Rough figures, taken from calculations and perturbed at random

With approximate HSE06, we obtain for N substituting for O next to N in place of one O atom in hexagonal La2O3 (P-3m1) (remark: the host may rearrange around N_O–N_O(+8); N_O–N_O(+8) may not be converged; N_O(+4) may not be converged; a level of N_O–N_O may be missing) a binding energy (positive if they attract) (N_O(+4) + N_O(+4) → N_O–N_O(+8)) of -1.32 eV.
Calculations on Ge at a Ga site paired with N at an O site in β-Ga2O3 with approximate HSE06 yield a neutral complex dissociation energy of 2.28 eV.
With approximate HSE06, we obtain for a S_O substitution beside hafnium in place of one silicon atom in low quartz (SiO2) a binding energy (positive if they attract) (Hf_Si(0) + S_O(0) → Hf_Si–S_O(0)) of 0.2 eV.
With approximate HSE06, we obtain for a single Sr atom replacing Hf next to substitutional Ta on the Hf site in monoclinic HfO2 a pair binding energy (Sr_Hf(-2) + Ta_Hf(0) → Sr_Hf–Ta_Hf(-2)) of 0.47 eV.
Calculations on a complex of indium on the gallium site and a gallium vacancy in wurtzite GaN (P63mc) with approximate HSE06 (remark: In_Ga–v_Ga can rearrange into a lower defect) yield an energy lowering upon pairing, In_Ga(0) + v_Ga(0) → In_Ga–v_Ga(0) of 0.57 eV.
Calculations on the nearest-neighbour pair of one Na atom in place of a host Cd atom and In substituting for Cd in sphalerite-type CdTe with approximate HSE06 yield a pair binding energy for a Fermi level at mid-gap of 0.37 eV.
With approximate HSE06, we obtain for the nearest-neighbour configuration of one Ti atom in place of a host In atom and Sn substituting for In in bixbyite In2O3 a binding energy (positive if they attract) (Sn_In(+1) + Ti_In(+1) → Sn_In–Ti_In(+2)) of -0.18 eV.
With approximate HSE06, we obtain for a N atom occupying a C site paired with a F interstitial in 4H-SiC a Fermi-level-dependent binding energy at the valence band's top of 0.23 eV.